Neural-network predictions for possibly hypothetical materials (not first-principles results)

ML-r2SCAN run on sodium bismuth molybdenum oxide (NaBiMo₂O₈) (space group Pnma, no. 62) finished: effective mass of electrons = 2.24 mₑ
ML-HSE06 + SOC run on Si0.40625Ge0.59375/AlAs on AlAs0.5Sb0.5(001) (remark: this method failed a lab check) finished: valence band offset Ev(Si₀.₄₀₆₂₅Ge₀.₅₉₃₇₅) − Ev(AlAs) = 0.85 eV
ML-r2SCAN run on Na2CuO2 (space group C2/m) finished: ΔHf = -1.22 eV atom⁻¹
ML-r²SCAN with hybrid band edges run on amorphous Si0.7Ti0.3O2 on monolayer WSe2 (remark: a learned potential made the glass; this method failed a lab check) finished: conduction band offset (Si₀.₇Ti₀.₃O₂ relative to WSe₂) = 0.70 eV
ML-r²SCAN with HSE06's shift run on non-crystalline SiO₂–Na₂O–ZrO₂ (58.3 mol% SiO₂, 19 mol% Na₂O, 22.6 mol% ZrO₂) (remark: a learned potential made the glass; this method failed a lab check) finished: predicted Tauc bandgap Eg = 5.81 eV
ML-r²SCAN+rVV10 with HSE06 band edges run on Y₂MoO₆ (010) covered by AgI (110) finished: valence band offset Ev(AgI) − Ev(Y₂MoO₆) = 1.78 eV
ML-r2SCAN run on sodium ruthenium gallium carbide (NaRu₂Ga₂C) (space group P-62m, no. 189) finished: shear modulus G = 59 GPa
ML-r2SCAN run on alpha-Ta, Mn at infinite dilution finished: solution enthalpy referenced to the pure solute element = 0.27 eV
ML-r2SCAN run on barium gallium oxide (BaGa₂O₄) (space group I422, no. 97), (100) face finished: ionization potential (IP) = 5.63 eV
ML-r2SCAN run on CMoGe₃ (space group P6₃/mmc, no. 194) finished: bulk elastic modulus = 136 GPa
ML-r²SCAN+rVV10 with HSE06 band edges run on Cd (0001)/Bi₂Te₃ monolayer junction (remark: this method failed a lab check) finished: n-SBH = -0.80 eV
ML-r²SCAN+rVV10 run on K (110)/IrO₂ (100) (remark: this method failed a lab check) finished: interfacial work of separation = 2.10 J/m2
ML-r2SCAN run on Ca2P2O7 (space group C2/c), (20-1) surface, from the bulk band edges finished: ionization potential (IP) = 7.53 eV
ML-r2SCAN run on non-crystalline SiO₂–B₂O₃–GeO₂–Y₂O₃ (70.9 mol% SiO₂, 8 mol% B₂O₃, 14.9 mol% GeO₂, 6.3 mol% Y₂O₃) (remark: a learned potential made the glass) finished: zero-frequency dielectric constant = 5.20
ML-r²SCAN and r²SCAN+rVV10 run on indium sulfide (InS) (space group Cmc2₁, no. 36) finished: ε(0) = 11.3
ML-r²SCAN+U run on yttrium tungsten cobalt oxide (YW₂CoO₈) (space group P2/c, no. 13) finished: effective mass of electrons = 5.4 mₑ